Q: What does ML-DFT (r2SCAN) give for Cu5 La2 W5 [Pmmm]?
A: The C12 is 116 GPa.

Q: What does ML-r2SCAN+U give for Ba1 Cu1 K2 O5 [Cm] (at T = 300 K)?
A: The κ_ph is 1.29 W/(m K).

Q: What does ML-r2SCAN+rVV10 give for the KMgF₃(110)/CaF₂(110) interface?
A: The interface dipole potential is 1.63 eV.

Task: estimate the ML-DFT (r2SCAN) result for Au2 Mg1 Zn2 [P4/nmm].
Answer: average imaginary part of the interband relative permittivity (800–2500 nm) 56.1

Q: What does ML-DFT (r2SCAN) give for Bi10O12(SeO4)3 [C2]?
A: The mass density is 7.87 g/cm^3.

Task: estimate the ML-DFT (r2SCAN) result for BaGeGa [P3].
Answer: maximum plasma frequency 2.98 eV

Q: What does ML-DFT (r2SCAN) give for Sr2PdSi2 [C2/m]?
A: The Fermi-level density of states is 0.486 per eV per atom.

Task: estimate the ML-DFT (r2SCAN) result for Mn1 S8 Y4 [P6₃/mmc].
Answer: largest local spin moment inside an integration sphere 3.20 μB